# ML estimates for known or invented materials

| Compound | Symmetry | Case | Method | Remark | Result |
|---|---|---|---|---|---|
| ZnAl5O8 | F-43m | (111) facet | ML-RPBE | - | RPBE adsorption energy of CO -0.63 eV |
| CdS(0001)–MgAu interface | - | - | ML-r2SCAN | - | γ_int -0.25 J/m² |
| trigonal La2O2S(0001) on cubic Si(100), lattice match 4 | - | - | ML-r²SCAN+rVV10 with HSE06 band edges | - | hole barrier from the film into the substrate -2.44 eV |
| Sn3(NbO4)2 | P2_1/c | - | ML-r2SCAN | without LO-TO splitting | maximum zone-center phonon frequency (no LO-TO splitting) 831 cm^-1 |
| Sr2ZrUWO8 | P2_1 | - | ML-HSE06 | - | predicted E_gap 1.29 eV |
| RuAl4 | I4/mmm | - | ML-r2SCAN | - | unscreened plasma frequency 4.76 eV |
| polonium dioxide | P2_12_12_1 | - | ML-r2SCAN | - | static k value 34.8 |
| amorphous Mg17.3In15.2Sn8Zn1.7O57.8 | - | - | ML-r²SCAN+rVV10 | a learned potential made the glass | material density 5.57 g/cc |
| BaTi3Ni8Bi8 | R3 | - | ML-r2SCAN | - | ρ(300 K) 97 μΩ-cm |
| W(110)/LaGaO3(120) | - | - | ML-r²SCAN+rVV10 with HSE06 band edges | - | Φ_Bn 1.99 eV |
| rhombohedral B(01-12) on cubic PbSe(110) | - | - | ML-r²SCAN+rVV10 with HSE06 band edges | - | hole barrier from the film into the substrate 0.16 eV |
| GaAlTeSe2 | Cc | - | ML-r²SCAN+rVV10 | - | shear modulus 22.5 GPa |
| TlCdAsSeS3 | C2221 | (100) surface | ML-r²SCAN+rVV10 | - | surface energy γ 0.32 J/m² |
| amorphous W20.8In3.2Si3O73 | - | - | ML-r²SCAN+rVV10 | a learned potential made the glass | modulus of elasticity in tension 39.9 GPa |
| ZnSc2GeO6 | P2_1/c | (010) facet | ML-r2SCAN | - | ionization potential (IP) 6.81 eV |
| Li2Sr(PO4)F | Pnma | - | ML-r²SCAN+U | - | m_h 4.9 mₑ |
| 1L-SnSe2 contacted by Cr(110) | - | - | ML-r²SCAN+rVV10 | - | work per unit area to rigidly separate the interface 6.41 J/m² |
| Dy2TeS2 | Pnma | (100) surface | ML-r²SCAN+rVV10 | - | surface energy γ 0.69 J/m² |
| amorphous Hf–Si–Zr–O–N (23.5 at.% Hf, 11.9 at.% Si, 3.1 at.% Zr, 30.8 at.% O and 30.8 at.% N) | - | - | ML-r2SCAN | a learned potential made the glass | zero-frequency dielectric constant 18.7 |
| Tl2Te4O9 | I-42d | (001) facet | an ML model of the study of adsorption in HSE06+D4 (starting from r²SCAN's structures) | - | HSE06-D4 adsorption energy of OH 1.82 eV |
| Sr4TiMo3O12 | P2/m | - | ML-r²SCAN+U and HSE06 | - | ε_∞ 6.62 |
| Cu2GaGe | P-6m2 | - | ML-PBEsol | - | predicted E_gap 0.00 eV |
| K3Ag3As2 | R-3m | - | ML-r²SCAN+rVV10 | - | electron effective mass m* 0.32 mₑ |
| Tl4USe5 | I4/m | T/K = 300 | ML-r²SCAN+rVV10 | - | lattice contribution to thermal conductivity in the isotopically pure limit 0.68 W m⁻¹ K⁻¹ |